# Values estimated by a neural network for possibly hypothetical materials

## Ga4CaS7 (space group Pc)
ML-r2SCAN results
static dielectric constant κ: 11

## GaAl3N4 (space group P-43m), Ge on Ga's site
ML-r2SCAN with HSE06 band edges results
remark: further charges may be stable
(+1/0) charge transition level above the VBM: 4.5 eV

## monolayer WSSe (S side down) in contact with Rh(111)
ML-r2SCAN+rVV10 with HSE06 band edges results
remark: this method failed a lab check
φBn: 0.8 eV

## Mg2In12PbO24 (space group P-1)
ML-r2SCAN results
optical dielectric constant: 4.7

## AgTaMoO6 (space group Ima2)
ML-r2SCAN+rVV10 results
bulk elastic modulus: 114 GPa

## Ga4CuAg3 (space group P4/mmm)
ML-r2SCAN results
estimated electronic band gap: 0.0 eV

## Sc4PdCu (space group Cmmm), (131) face
ML-r2SCAN results
WF: 3.5 eV

## Au3Rh (space group Pm-3m)
ML-r2SCAN results
rigidity modulus: 33 GPa

## a-(SiO2)0.575(La2O3)0.25(BaO)0.175
ML-r2SCAN+rVV10 results
remark: a learned potential made the glass
Young's modulus E: 68 GPa

## Li2ZrN2 (space group P-3m1)
ML-r2SCAN results
static dielectric constant κ: 38

## Ag8Sn4Te9Se3 (space group Pm), tellurium-on-tin antisite defect
ML-HSE06 results
remark: further charges may be stable
(0/−1) charge transition level above the VBM: 0.5 eV

## Sr2Pt3InSn4 (space group P-4m2)
ML-r2SCAN results
estimated electronic band gap: 0.0 eV

## CaMn2P2 (space group I4/mmm)
ML-r2SCAN results
remark: without LO-TO splitting
highest Γ-point phonon frequency: 325 1/cm

## ordered Hf0.25Zr0.75 (space group P63/mmc), (0001) face
ML-RPBE results
oxygen adsorption energy calculated with the RPBE functional: -3.2 eV

## amorphous B48Hf27Al25 oxide
ML-r2SCAN with HSE06's shift results
remark: a learned potential made the glass; this method failed a lab check
estimated Tauc-plot optical bandgap: 6.2 eV

## Ni3S2(10-11)/HfIr3(100) junction, coincidence cell 2
ML-r2SCAN+rVV10 results
remark: this method failed a lab check
work of separation: 3.4 J/m²

## Zr2Ta18BeS6 (space group P21/m)
ML-r2SCAN results
formation energy per atom: -0.6 eV per atom

## CaZnOTe (space group P63mc)
ML-r2SCAN results
formation energy per atom: -1.8 eV per atom

## MnFeTi(AsO4)3 (space group R3c)
ML-r2SCAN+U results
remark: without LO-TO splitting
highest Γ-point phonon frequency: 997 1/cm

## Sn(100) on X2 oxyorthosilicate-type Y2SiO5(−111)
ML-r2SCAN+rVV10 with HSE06 band edges results
φBn: 2.9 eV

## RbKS (space group Pnma), neutral sulfur vacancy defect, S-rich
ML-r2SCAN+rVV10 results
formation enthalpy: 4.8 eV

## SrCd2Bi9Te3 (space group R-3m)
ML-HSE06 results
estimated electronic band gap: 0.0 eV

## a-In9Ge15Se76
ML-r2SCAN+rVV10 results
remark: a learned potential made the glass
Young's modulus E: 17 GPa

## Ba2Si3Ge2S10O6 (space group P3), potassium substituting for barium
ML-HSE06 results
remark: further charges may be stable
(0/−1) charge transition level above the VBM: 0.5 eV

## TiV2O6 (space group P42/m)
ML-HSE06 results
estimated electronic band gap: 2.4 eV

## NiTiO3 (space group R-3), (10-11) face
ML-r2SCAN results
surface energy γ: 1.3 J/m²

## Ba4Sc2Sn2O11 (space group R-3m)
ML-HSE06 results
estimated electronic band gap: 5.0 eV

## Zn7Ga (space group Fm-3m), neutral Ga vacancy, Ga-rich
ML-r2SCAN results
formation enthalpy: 0.1 eV

## TaIr on H-terminated diamond(001)
ML-r2SCAN results
interface energy: 2.9 J/m²

## junction between In0.1875Al0.3125Ga0.5As and AlxGa1−xAs (x = 0.375) grown on GaAs(001)
ML-HSE06 + SOC results
remark: this method failed a lab check
conduction band offset (Al0.375Ga0.625As relative to In0.1875Al0.3125Ga0.5As): 0.2 eV

## Li3NbSe4 (space group Pna21)
ML-r2SCAN+rVV10 results
conduction-band effective mass: 2.6 m₀

## Ge2N (space group Cmcm), nitrogen vacancy diffusion, path: the easiest
ML-r2SCAN on a learned potential's paths results
migration energy: 1.3 eV